These calculated values have been blurred a little, so none is exact

According to approximate HSE06, the N_O–Si_Hf center in hafnon (HfSiO4) has a binding energy of the complex for (N_O–Si_Hf)′ from N_O′ + Si_Hf× (positive = bound) of 0.91 eV.

According to approximate HSE06, the Mg_Hf–v_O center in monoclinic HfO2 (#14) (remark: the host may rearrange around Mg_Hf–v_O(+2)) has a binding energy of the complex for (Mg_Hf–v_O)•• from Mg_Hf× + v_O•• (positive = bound) of 0.73 eV.

According to approximate HSE06, the Ge_Ga–O_N center in GaN has a binding energy of the complex for (Ge_Ga–O_N)× from Ge_Ga• + O_N• + 2 e⁻ (positive = bound) of 0.62 eV.

At the approximate HSE06 level, the Zn_In–F_i center in bixbyite In2O3 (#206) (remark: Zn_In–F_i can rearrange into a lower defect; F_i can rearrange into a lower defect) shows a binding energy of the complex for (Zn_In–F_i)′′ from Zn_In′ + F_i′ (positive = bound) of 0.36 eV.

At the approximate HSE06 level, the La_Al–v_O center in alpha-Al2O3 (#167) shows a binding energy of the complex for (La_Al–v_O)′ from La_Al× + v_O′ (positive = bound) of 2.11 eV.

At the approximate HSE06 level, Ga on Zn's site next to a vacancy of Zn in wurtzite ZnO (P63mc) shows a binding energy of the complex for Fermi level at the valence band maximum (positive = bound) of 0.38 eV.

At the approximate HSE06 level, the Hf_Ga–O_i center in β-Ga2O3 shows a binding energy of the complex for Fermi level at the conduction band minimum (positive = bound) of 2.27 eV.

According to approximate HSE06, the N_C–O_i center in 4H-SiC has a binding energy of the complex for neutral defects (positive = bound) of 0.72 eV.

At the approximate HSE06 level, P on Si's site next to interstitial O in beta-Si3N4 (P63/m) shows a binding energy of the complex for (P_Si–O_i)× from P_Si• + O_i′ (positive = bound) of 1.17 eV.

According to approximate HSE06, the v_O–H_i center in cubic Sc2O3 (#206) (remark: the atom fills the vacancy) has a binding energy of the complex for (v_O–H_i)× from v_O• + H_i′ (positive = bound) of 1.04 eV.

At the approximate HSE06 level, the As_Si–In_Si center in Si shows a binding energy of the complex for Fermi level at the valence band maximum (positive = bound) of 1.12 eV.

According to approximate HSE06, the Ga_Al–Sc_Al center in AlN has a binding energy of the complex for (Ga_Al–Sc_Al)× from Ga_Al× + Sc_Al× (positive = bound) of 0.24 eV.